# Neural-network predictions for materials that may not exist (not first-principles results)

compound & symmetry & method & shear wave velocity [km s⁻¹] \\
\hline
Ni$_2$Co$_6$C & Fm$\bar{3}$m, no. 225 & ML-r2SCAN & 2.97 \\
CdTiNi2Bi2 & I-42d & ML-r2SCAN & 2.24 \\
NiCd$_5$Al$_6$ & Immm, no. 71 & ML-r2SCAN & 2.01 \\
Ca$_3$Mn$_2$H$_4$ & C2/m, no. 12 & ML-r2SCAN & 3.17 \\
Hf3Zr9Mn2Rh6 & P-6m2 & ML-r2SCAN & 2.14 \\
Ag$_2$PSbSe$_4$ & P2/m, no. 10 & ML-r²SCAN+rVV10 & 1.88 \\
MgNpO$_4$ & P2$_1$/c, no. 14 & ML-r2SCAN & 2.85 \\
Al$_2$VSb & Ama2, no. 40 & ML-r2SCAN & 3.48 \\
ordered ZrFeSb$_{0.25}$As$_{0.75}$ & P3m1, no. 156 & ML-r2SCAN & 3.07 \\
Sr4Cu2Al3 & C2/m & ML-r2SCAN & 2.17 \\
HfNb3Ga2N2 & P3m1 & ML-r2SCAN & 3.34 \\
ErMoO4F & P21/c & ML-r2SCAN & 2.70 \\
Mg$_2$YPt$_4$Ga & P4/mmm, no. 123 & ML-r2SCAN & 1.94 \\
TiAuZn$_2$ & F$\bar{4}$3m, no. 216 & ML-r2SCAN & 1.63 \\
TlSb$_3$F$_{18}$ & P$\bar{3}$, no. 147 & ML-r²SCAN+rVV10 & 1.53 \\
Ba2SnAsP & P1 & ML-r²SCAN+rVV10 & 1.83 \\
CaZnAs$_2$ & P4/nmm, no. 129 & ML-r2SCAN & 2.74 \\
V$_4$Al & Fmmm, no. 69 & ML-r2SCAN & 3.56 \\
Cu$_2$NbSr$_4$ & P$\bar{4}$2m, no. 111 & ML-r²SCAN+rVV10 & 1.80 \\
Hf$_4$TiSnPd$_4$Au$_2$ & Cc, no. 9 & ML-r2SCAN & 2.05 \\
CdHf$_2$C & Cm, no. 8 & ML-r2SCAN & 2.34 \\
Ti$_2$MgSi$_3$ & C222$_1$, no. 20 & ML-r2SCAN & 4.87 \\
Ca$_5$V$_2$Mo$_3$Rh$_{10}$ & Cm, no. 8 & ML-r2SCAN & 2.56 \\
PdSrF$_6$ & P$\bar{3}$1c, no. 163 & ML-r2SCAN & 1.62 \\
LuNi$_2$SnP & I4mm, no. 107 & ML-r2SCAN & 2.23 \\
IrInBi$_2$ & C2/c, no. 15 & ML-r²SCAN+rVV10 & 1.38 \\
TiNbCuBIr & R$\bar{3}$m, no. 166 & ML-r2SCAN & 2.94 \\
Y$_2$Mo$_2$C$_2$N & P3, no. 143 & ML-r2SCAN & 3.76 \\
MgAl$_3$As$_2$Se$_2$ & Ima2, no. 46 & ML-r2SCAN & 2.66 \\
Ga$_2$AsN & I$\bar{4}$2d, no. 122 & ML-r²SCAN+rVV10 & 3.46 \\
Zr$_5$Al$_3$Zn$_5$Ga$_3$ & Pm, no. 6 & ML-r2SCAN & 3.42 \\
Ti$_4$Se$_2$S & R$\bar{3}$m, no. 166 & ML-r²SCAN+rVV10 & 3.24 \\